Neither calculated nor measured, every value below is a machine-learned model's estimate of what the named method would find. Some random noise has been added.

Our surrogate HSE06 estimate of the E_b (neutral pair from neutral constituents, energy released on pairing) for a substitutional rhenium impurity at the molybdenum site paired with a substitutional antimony impurity at the sulfur site (ReMo–SbS) in molybdenite (MoS2) (P63/mmc) is 0.4 eV.
Entry for the C–Fe complex (C_Hf–Fe_i) in hafnon (hafnium(IV) silicate): surrogate HSE06 binding energy (positive = bound) for neutral defects = about 4.13 eV.
In the case of a substitutional bismuth impurity at the nitrogen site paired with a nitrogen self-interstitial in zinc-blende boron nitride, the complex binding energy (neutral defects, positive = bound) from surrogate HSE06 is about 1.84 eV.
For the Ba-on-W substitution immediately neighbouring As at a site normally held by W in single-layer WSe2, the neutral-state binding energy expected from surrogate HSE06 is 1.0 eV.
If you need the association energy for neutral defects (positive if bound) for H on O's site next to interstitial Ni in α-Al2O3 (R-3c), surrogate HSE06 gives about 4.28 eV.
Result for Cl on N's site next to Sc on Al's site in wurtzite AlN (P63mc), surrogate HSE06 level, binding energy E_b for neutral pair from neutral constituents (energy cost of separating the pair): 0.5 eV.
Surrogate HSE06 predicts the binding energy (positive if they attract) (between neutral defects) for an interstitial B atom complexed with a vanadium-for-Zr substitution in ZrSiO$_{4}$ (I4$_{1}$/amd, #141) to be 3.3 eV.
For a system consisting of a pair made of Sb on the O site and the Zn interstitial in beta-gallium sesquioxide, the surrogate HSE06 binding energy (positive if they attract) (between neutral defects) is 0.8 eV.
Entry for the Cu_i-C_Te complex in ZnTe (zinc telluride): surrogate HSE06 pairing energy (neutral defects, positive if bound) = 2.0 eV.
Surrogate HSE06 puts the E_b for neutral pair from neutral constituents (positive means attraction) for the Cd(In)–Ru(i) complex in cubic indium sesquioxide at 3.4 eV.
The value we adopt for the surrogate HSE06 pairing energy for neutral pair from neutral constituents (positive means attraction) of the complex formed by a silicon-site vacancy and a hafnium substitutional on silicon in 4H-SiC is -0.1 eV.
Going by surrogate HSE06, the complex binding energy (neutral defects, positive if bound) for vanadium substituting for In complexed with interstitial Pt in InP should be 1.3 eV.
The short answer is that the surrogate HSE06 binding energy (positive if they attract) (between neutral defects) for C-site As adjacent to Ni at an interstitial site in 4H-carborundum is 0.77 eV.
